Estimates from a network trained on simulations for materials that may not exist

crystal, space group, case, functional, result
CsK3I4F32, C2221, -, ML-r²SCAN with spin–orbit coupling, hole-band spin splitting 0.03 meV
Ta3Co8Si6B4Rh3, P21/m, -, ML-r²SCAN, cohesive energy E_c 5.99 eV atom⁻¹
Ca-Sc-Ga compound Ca4ScGa, C2/c, -, ML-r²SCAN, R at λ = 550 nm 60.0 %
TlKB2Cl8, R-3, -, ML-r²SCAN+rVV10, c-axis hole effective mass 6.9 m₀
Na2Rb2KCsSb2, P-3m1, 300 K, ML-r²SCAN+rVV10, upper cut-off frequency enclosing 90% of the integrated spectral thermal conductivity κ(ω) 79 cm⁻¹
Al0.375Ga0.625As0.625P0.375/In0.125Al0.875As0.8125P0.1875 on InAs0.6875P0.3125(001), -, -, ML-HSE06 with spin–orbit coupling, estimated energy gap of the second layer 1.35 eV
barium indium phosphide (Ba3In2P4), Pnnm, 300 K, ML-r²SCAN+rVV10, lattice thermal diffusivity 1.86 mm²/s
In-Ti-Zn compound InTiZn, P4/nmm, -, ML-r²SCAN, R_min at the reflectivity dip 53.3 %
cesium sodium calcium chloride (Cs2NaCaCl5), Cmc21, -, ML-r²SCAN+rVV10, spacing of the two lowest CBs 0.28 eV
TiPd4Sb3, P4/mmm, -, ML-r²SCAN, lowest plasmon excitation energy 14.5 eV
Mg-Rh-Au-Zn compound MgRhAu4Zn2, R-3m, -, ML-r²SCAN, ε′(633 nm) -9.6
Ag-Au-In compound Ag2AuIn7, Cm, -, ML-r²SCAN, heat of formation with spin-orbit effects included -0.06 eV atom⁻¹
lanthanum cadmium tantalum nitride (LaCd2TaN4), Pmn21, -, ML-r²SCAN, vibrational free energy F_vib at T = 50 K 56.1 meV atom⁻¹
Cu-Au-Zn compound Cu3AuZn, Cmcm, -, ML-r²SCAN, E_coh (SOC) 3.42 eV atom⁻¹
Ta-Ni-Zn compound TaNi6Zn5, Cmmm, -, ML-r²SCAN, longitudinal acoustic velocity 5.17 km/s
Mg11Al2Ru3O20, C2221, -, ML-r²SCAN, saturation magnetization 0.012 T